# Machine-learning estimates (not simulated directly)

| Crystal | Space group | Case | Method | Remark | Result |
|---|---|---|---|---|---|
| a-Ba0.89Ti0.06Ge0.05O1.11 | - | - | ML-r2SCAN | a learned potential made the glass | ε(0) 17 |
| Sn(110) [I41/amd] deposited on LaSn3(110) [Pm-3m] | - | - | ML-r2SCAN+rVV10 | this method failed a lab check | work of separation 1.4 J m-2 |
| crystalline Hf3TiN4/a-HfO2, interfacial oxygen 2 nm⁻² | - | - | ML-r2SCAN | a learned potential made the glass; this method failed a lab check | effective metal work function 3.7 eV |
| ScWMoB6(10-10) | P3m1 | - | an ML model of the study of adsorption in HSE06 (starting from r2SCAN's structures) | - | HSE06 ΔE_ads(Cl) -2.2 eV |
| Y5As4Se(001) | I4/mmm | - | ML-r2SCAN | - | surface energy 0.7 J m-2 |
| Mg6Ti9N16(110) | I-42m | - | ML-r2SCAN | - | surface energy 1.3 J m-2 |
| Na2CaThSe4 | P2/m | temperature: 300 | ML-r2SCAN+rVV10 | - | Tr(κL)/3 of the isotopically pure material at room temperature (BTE, r2SCAN functional) 2.4 W m⁻¹ K⁻¹ |
| CuAu(101)–GeO2(101) (rutile type) interface | - | - | ML-r2SCAN+rVV10 with HSE06 band edges | - | Schottky barrier height for electrons 0.6 eV |
| a-Ga0.62B0.26Ge0.12O1.56 | - | - | ML-r2SCAN+rVV10 | a learned potential made the glass | formation energy -2.1 eV/atom |
| InGaSb (In fraction 0.5)/InAlP (In fraction 0.75) on In0.6875Ga0.3125Sb(001) | - | - | ML-HSE06 + SOC | this method failed a lab check | conduction band offset (second layer relative to the first layer) -0.1 eV |
| monolayer HfS2 in contact with RhTe2 | - | - | ML-r2SCAN+rVV10 | - | unrelaxed work of separation W_sep 0.3 J m-2 |
| Mn5Ge2 | Ibam | neutral V_Ge, at the Ge-rich extreme | ML-r2SCAN | - | ΔEf 2.2 eV |
| monolayer ZrS2 in contact with HfN(100) | - | - | ML-r2SCAN+rVV10 with HSE06 band edges | this method failed a lab check | Schottky barrier height for electrons 0.3 eV |
| GdBiBr6 | C2 | - | ML-HSE06 | - | predicted energy band gap 4.3 eV |
| Y2Nb7Zn2Rh4C4 | Cmm2 | - | ML-r2SCAN | - | shear modulus of elasticity 84 GPa |
| SrPb3Sn2Se6 | C2/m | - | ML-r2SCAN and r2SCAN+rVV10 | - | εs 142 |
| Be6As4OS(11-1) | Pm | - | ML-r2SCAN | - | surface energy 0.5 J m-2 |
| PbHf3O8 | P2 | - | ML-r2SCAN | - | high-frequency dielectric constant ε∞ (r2SCAN) 4.8 |
| GaAsP (P fraction 0.125)/AlGaAs (Al fraction 0.9375) on Al0.25Ga0.75P(110) | - | - | ML-HSE06 + SOC | this method failed a lab check | conduction band offset (second layer relative to the first layer) -0.4 eV |
| Sn3B4O9 | P21/c | - | ML-r2SCAN | - | CBM effective mass 1.5 m₀ |
| Ca3DyAlTi3O12 | Pc | - | ML-r2SCAN | - | εs 58 |
| DyCrGeO5 | Pbam | chromium hopping between interstitial positions, ion charge: 2, path: the easiest | ML-r2SCAN+U on a learned potential's paths | - | migration barrier 1.5 eV |
| amorphous Hf52Y48 oxynitride with 31% N | - | - | ML-r2SCAN+rVV10 | a learned potential made the glass | formation energy -3.1 eV/atom |
| a-SiO2/ZrO_x/a-HfO2 (10.9×10¹⁴ Zr atoms/cm² in the interlayer) | - | - | ML-r2SCAN | a learned potential made the glass; this method failed a lab check; the HfO2 is largely crystalline | threshold voltage shift -0.09 V |
| Fe9Si3B4 | P-31m | - | ML-r2SCAN | - | predicted energy band gap 0.0 eV |
| ordered GeSe0.75S0.25 | P-1 | Se_S, in the growth environment that most promotes this defect | ML-r2SCAN+rVV10 with HSE06 band edges | further charges may be stable | defect formation energy at mid-gap 0.0 eV |
| Pm-3m NbIr3(111) on R-3m Al4C3(0001) | - | - | ML-r2SCAN+rVV10 | this method failed a lab check | work of separation 2.2 J m-2 |
| Pr12Re5C15 | I4/mmm | - | ML-r2SCAN | - | incompressibility 121 GPa |
| Ba2SeHfS5 | Cmc21 | - | ML-r2SCAN+rVV10 | - | hole mass 1.1 m₀ |
| ordered Ca0.5Ba0.5CO3 | R-3 | - | ML-r2SCAN | - | hole mass 3 m₀ |
| In2AlSb3 | Imm2 | V_Sb | ML-r2SCAN with HSE06 band edges | further charges may be stable | ε(0/1−) − Ev 0.4 eV |
| RuY/a-HfSiO4, interfacial oxygen 7 nm⁻² | - | - | ML-r2SCAN | a learned potential made the glass; this method failed a lab check | effective metal work function 3.8 eV |